These calculated values have been blurred a little, so none is exact.

The entry for the gallium–vacancy complex (Ga_Zn–V_In) in monoclinic InGaZnO₄ (No. 10, an ordered alloy) (remark: the host may rearrange around Ga_Zn–v_In(+1); Ga_Zn–v_In(0) can rearrange into a lower defect; Ga_Zn–v_In can rearrange into a lower defect) records the approximate HSE06 metastable donor ionization energy (+/0) as about 2.07 eV.
The value we adopt for the approximate HSE06 metastable charge-state transition level (2−/3−) under the CBM of N on O's site next to a vacancy of Ga in InGaZnO4 (P2/m, an ordered alloy) is 0.60 eV.
In the case of the carbon–zirconium complex (C_O–Zr_Hf) in orthorhombic HfO₂ (No. 29), the metastable charge-state transition level (0/−) under the CBM from approximate HSE06 is 3.2 eV.
Going by approximate HSE06, the metastable charge-state transition level (4+/3+) under the CBM for the carbon–lithium complex (C_O–Liᵢ) in monoclinic HfO₂ should be about 2.85 eV.
For the metastable charge-state transition level (2+/+) under the CBM of C on Si's site next to a vacancy of O in alpha-quartz SiO2 (P3221) (remark: C_Si–v_O(+2) may not be converged), approximate HSE06 yields 3.22 eV.
For the metastable charge-state transition level (2+/+) under the CBM of Hf on La's site next to Zr on La's site in hexagonal La2O3 (P-3m1), approximate HSE06 yields about 1.08 eV.
For the metastable charge-state transition level (2+/+) under the CBM of C on Si's site next to interstitial O in beta-Si3N4 (P63/m) (remark: C_Si–O_i(+2) can rearrange into a lower defect; C_Si–O_i can rearrange into a lower defect; the host may rearrange around C_Si–O_i(+2)), approximate HSE06 yields about 5.2 eV.
Evaluating the metastable charge-state transition level (2+/+) under the CBM for the nitrogen–tantalum complex (N_O–Ta_Hf) in monoclinic HfO₂ (No. 14) with approximate HSE06 gives about 4.0 eV.
